Learned estimates of DFT results for real and hypothetical materials:

When Ti3Ga deposited on β-Ga2O3(-201) is calculated with ML-r2SCAN with HSE06 band edges (remark: this method failed a lab check), the electron barrier is -0.32 eV. When orthorhombic RbPu2F7 (space group Cmmm) is calculated with ML-r²SCAN, the hole mass is 45 m_e. When O in the Cu matrix (T = 750 K) is calculated with ML-r²SCAN, the free energy of segregation to grain boundaries is -0.81 eV. When an AlAsSb (Sb fraction 0.1875)/In0.1875Ga0.8125As0.75Sb0.25 heterostructure, coherently strained to (110)-oriented InP is calculated with ML-HSE06 + SOC (remark: this method failed a lab check), the hole barrier from the first layer into the second is -0.49 eV. We ran ML-r²SCAN on Y2SiO5 (space group C2/c) (at 300 K) and found that its isotopically pure lattice thermal conductivity is 3.5 W/(m K). When amorphous B0.77Si0.2P0.03Ox is calculated with ML-r2SCAN+rVV10 (remark: a learned potential made the glass), the formation energy is -2.62 eV/atom. We ran ML-r²SCAN on monoclinic Cd4Cu3Sb8Rh9 (space group Pm) and found that its estimated band gap is 0.00 eV. We ran ML-r²SCAN on rhombohedral Ba4AlGa7O16 (space group R3m) and found that its electron effective mass is 0.39 electron masses. When the rhombohedral CuCSO3F3(5-4-13) surface (space group R-3) (from the bulk band edges) is calculated with ML-r2SCAN+rVV10, the ionization energy is 5.97 eV. When the (112) surface of CsRb2Te2 (space group Cmcm) is calculated with ML-r2SCAN+rVV10, the surface energy is 0.27 J/m². We ran ML-r2SCAN+rVV10 on an isolated Cu solute atom in rhombohedral columbium (Nb) (space group R-3m) and found that its heat of solution from its element is 0.56 eV. We ran ML-r2SCAN+rVV10 with HSE06 band edges on In incorporated on the Cd sublattice in orthorhombic rubidium cadmium trichloride (RbCdCl3) (space group Pnma) (remark: further charges may be stable) and found that its transition level above valence band (0/-1) is 3.93 eV. We ran ML-r2SCAN+rVV10 on a thallium(0001)/hafnium monosilicide (111) (FeB structure) stack (remark: this method failed a lab check) and found that its work of separation is 1.32 J/m². When tetragonal Ba3Ti2S7 (space group I4/mmm) is calculated with ML-r2SCAN+rVV10, the shear modulus is 36.7 GPa. We ran an ML model of the study of a defect (r2SCAN, against HSE06's band edges) on interstitial H in trigonal yttrium sesquioxide (Y2O3) (space group P-3m1) (remark: further charges may be stable) and found that its defect's formation energy in mid-gap, under the growth that favours it is 1.50 eV. When orthorhombic Hf2TiO6 (space group Pca21) is calculated with ML-r2SCAN+U+rVV10, the shear modulus is 91 GPa. When MnNiTe4 in bilayer form is calculated with ML-r2SCAN+rVV10 (remark: this method failed a lab check), the work of separation is 0.491 J/m². We ran ML-r²SCAN on rhombohedral Pt2In2ZnGa2 (space group R3) and found that its plasma frequency is 5.24 eV. When orthorhombic Si3PtO4F8 (space group Pca21) is calculated with ML-r2SCAN and r2SCAN+rVV10, the static dielectric constant is 4.00. When an In0.875Ga0.125As0.625P0.375/InGaP (In fraction 0.9375) heterostructure, coherently strained to (001)-oriented InP is calculated with ML-HSE06 + SOC (remark: this method failed a lab check), the electron barrier from the first layer into the second is 0.28 eV. When tetragonal Ca(SO2)2(NbF6)2 (space group I41/amd) is calculated with ML-r2SCAN+U and HSE06, the static dielectric constant is 5.66. When rhombohedral CaPd6Al12 (space group R-3m) is calculated with ML-r²SCAN, the plasma frequency is 2.68 eV. When a lead zirconate/barium titanate heterostructure, coherently strained to (001)-oriented SrZrO3 is calculated with an ML model of a dielectric-dependent hybrid + SOC (remark: this method failed a lab check), the hole barrier from the first layer into the second is 0.45 eV. When RuZn3 on In2AsP(110) is calculated with ML-r2SCAN with HSE06 band edges (remark: this method failed a lab check), the electron barrier is -0.12 eV. When an AlGaN (Al fraction 0.125)/In0.375Al0.5Ga0.125N heterostructure, coherently strained to (0001)-oriented GaN is calculated with ML-HSE06 + SOC (remark: this method failed a lab check), the hole barrier from the first layer into the second is -0.25 eV. We ran ML-DD-RSH-CAM on an O vacancy in rhombohedral CsTmO2 (space group R-3m) (remark: further charges may be stable; 4f levels left out) and found that its transition level above valence band (+1/0) is 5.09 eV. We ran ML-r²SCAN on orthorhombic GeSb2Se4 (space group Pmn21) and found that its electronic permittivity by r2SCAN is 18.2. When the (131) surface of LaHf4N6 (space group Cmcm) is calculated with ML-r²SCAN, the work function is 2.13 eV. We ran ML-HSE06 + SOC on an In0.4375Ga0.5625As0.75P0.25/InAsP (P fraction 0.375) heterostructure, coherently strained to (110)-oriented GaAs (remark: this method failed a lab check) and found that its hole barrier from the first layer into the second is -0.16 eV. We ran ML-r²SCAN on a neutral O vacancy in trigonal GdYSi18O4 (space group P-3m1) (O-rich) and found that its formation energy is 5.42 eV. We ran ML-r2SCAN with HSE06 band edges on Si on Ir's site in La2InIrO6 (space group P21/c) (remark: further charges may be stable) and found that its transition level above valence band (+1/0) is 2.07 eV. We ran ML-r²SCAN on molybdenum disilicide deposited on Cd2SeTe(001) and found that its interface energy is 1.93 J/m².